Estimates from a network trained on simulations for real and hypothetical materials (not simulated directly):

With ML-r²SCAN+U, we obtain for Ba₂MgTiO₅ (Ima2, #46) a predicted E_gap of 2.90 eV.
Calculations on BaAgSi (P2₁3, #198) with ML-r2SCAN yield a predicted E_gap of 0.00 eV.
Calculations on neutral V(N) in ordered Ba₁.₅Ca₁.₅In₂N₄ (P-1, #2) (N-rich) with ML-r2SCAN yield an E_form of 0.95 eV.
Calculations on P63/mmc Ti2AlN(0001) on Fm-3m Li2Te(111) with ML-r²SCAN+rVV10 (remark: this method failed a lab check) yield a work of separation W_sep of 1.04 J/m^2.
With ML-HSE06 on a learned potential's paths, we obtain for vacancy-mediated yttrium self-diffusion in Y₂Te₃ (Fddd, #70) (ion charge: 3, path: the easiest) an activation energy for migration of 1.26 eV.
With ML-r²SCAN+rVV10 with HSE06 band edges, we obtain for tungsten diboride (0001) [P6₃/mmc] on a sodium yttrium sulfide (0001) [R-3m] substrate (remark: this method failed a lab check) an n-type Schottky barrier of 2.65 eV.
With ML-r2SCAN, we obtain for melt-quenched amorphous Fe-Ta-W-Ni (22 at.% Ta, 10 at.% W and 9 at.% Ni, balance Fe) (remark: a learned potential made the glass) a density (d) of 11.97 g/cm3.
With ML-r2SCAN, we obtain for ZrPdAl₂ (P4/mmm, #123) a bulk modulus of 133 GPa.
With ML-r²SCAN+U, we obtain for the (1 0 -1) face of Ba₂FeO₃ (C2/c, #15) an ionization energy of 2.44 eV.
With ML-r²SCAN+rVV10, we obtain for zinc(0001)/ML tin disulfide a work of adhesion W_adh for rigid separation of 0.52 J/m^2.
Calculations on Zr2GeSn6 (P4/n) with ML-r2SCAN yield a predicted E_gap of 0.00 eV.
With ML-HSE06, on the structure from r²SCAN, we obtain for Sr₃Zr₂Si(BO₃)₆ (P-1, #2) a high-frequency dielectric constant (HSE06) of 3.05.
With ML-r2SCAN, we obtain for V₂ZnGe₃ (R-3m, #166) a predicted E_gap of 0.00 eV.
With ML-r2SCAN, we obtain for the (0 1 0) face of HfZrCu₃ (Cmcm, #63) a surface energy of 1.88 J/m^2.
Calculations on TaWN₂ (R3, #146) with ML-r2SCAN yield a predicted E_gap of 0.00 eV.
Calculations on PtGe₂Te₂Sn₂ (C2/m, #12) with ML-HSE06 yield a predicted E_gap of 0.00 eV.
With ML-r2SCAN, we obtain for the (1 0 0) face of NiCu (C2/m, #12) a surface energy of 1.96 J/m^2.
Calculations on P4/nmm ZrSiS(001) on C2/m As2Te3(100) with ML-r²SCAN+rVV10 with HSE06 band edges (remark: this method failed a lab check) yield an n-type Schottky barrier of 0.36 eV.
With ML-r²SCAN and r²SCAN+rVV10, we obtain for ordered MgSe₀.₈S₀.₂ (P3m1, #156) an εs of 6.6.
With an ML model of a learned potential, we obtain for glassy SiAlON (30.5 at.% Si, 8.1 at.% Al, 38.1 at.% O and 23.3 at.% N) a mass per unit volume of 2.68 g/cm3.
Calculations on SrZnSnSe₄ (Pnnm, #58) with ML-r²SCAN+rVV10 yield an isotope-pure κph at T = 300 K, averaged over directions (BTE, r2SCAN) of 1.63 W m-1 K-1.
With ML-HSE06 + SOC, we obtain for the interface of silicon with Ga₀.₆₈₇₅In₀.₃₁₂₅P, strained to InP (001) (remark: this method failed a lab check) a conduction-band offset (In₀.₃₁₂₅Ga₀.₆₈₇₅P minus Si) of 0.70 eV.
Calculations on Ca₂SnB₂F₁₄ (C2, #5) (at 300 K) with ML-r2SCAN yield an isotope-pure lattice thermal conductivity (LTC) of 0.84 W m-1 K-1.
With ML-r²SCAN+rVV10, we obtain for iridium(100)/ML tin diselenide a work of adhesion W_adh for rigid separation of 4.84 J/m^2.